Learned estimates of DFT results for real and hypothetical materials (not first-principles results)

With ML-HSE06, we obtain for the (10-1) surface of C18H9BO3 in C2/c (from the bulk band edges) an ionization potential (IP) of 5.97 eV.
Calculations on the (001) surface of Bi8Gd2Ba12Se3O2 in Cm (from the bulk band edges) with ML-HSE06 yield an ionization potential (IP) of 2.71 eV.
Calculations on the (11-1) surface of Mn2O4B in P21/c (from the bulk band edges) with ML-r2SCAN+U yield an ionization potential (IP) of 5.09 eV.
With ML-r2SCAN, we obtain for the (103) surface of Cu2CoSnSe4 (copper cobalt tin selenide) in I-42m (from the bulk band edges) an ionization potential (IP) of 5.21 eV.
With ML-r2SCAN, we obtain for the (201) surface of NpK2Cs3O6 in C2/m (from the bulk band edges) an ionization potential (IP) of 3.09 eV.
Calculations on the (011) surface of Cr2Mg2S5 in Pmc21 (from the bulk band edges) with ML-r2SCAN+rVV10 yield an ionization potential (IP) of 5.92 eV.
Calculations on the (010) surface of Sn2CaSrO6 in Pmn21 (from the bulk band edges) with ML-HSE06 yield an ionization potential (IP) of 7.56 eV.
With ML-r2SCAN+U, we obtain for the (100) surface of Mn2LuO5 in Pbam (from the bulk band edges) an ionization potential (IP) of 5.68 eV.
With ML-HSE06, we obtain for the (310) surface of Ca2CuUS5 in Cmc21 (from the bulk band edges) an ionization potential (IP) of 5.75 eV.
Calculations on the (011) surface of Mo2ZnO4 in Imma (from the bulk band edges) with ML-r2SCAN yield an ionization potential (IP) of 3.66 eV.
With ML-HSE06, we obtain for the (10-10) surface of Al2KGeAs in P63mc (from the bulk band edges) an ionization potential (IP) of 3.28 eV.
With ML-HSE06, we obtain for the (01-1) surface of AuAsS4 in P-1 (from the bulk band edges) an ionization potential (IP) of 6.39 eV.
Calculations on the (101) surface of Cu3La4SO12 in P21/m (from the bulk band edges) with ML-r2SCAN yield an ionization potential (IP) of 5.35 eV.
With ML-HSE06, we obtain for the (0001) surface of SrCuRhS3 in P-31m (from the bulk band edges) an ionization potential (IP) of 4.87 eV.
With ML-r2SCAN+rVV10, we obtain for the (100) surface of Sn2TeSe in Pmc21 (from the bulk band edges) an ionization potential (IP) of 4.53 eV.
Calculations on the (20-25) surface of WCuO3 in R-3 (from the bulk band edges) with ML-r2SCAN yield an ionization potential (IP) of 5.05 eV.